# Predictions of a model fitted to DFT for real and hypothetical materials

When Cr2Mo3 (space group I4/mmm, No. 139) is calculated with ML-r2SCAN, the Poisson's coefficient ν is 0.270.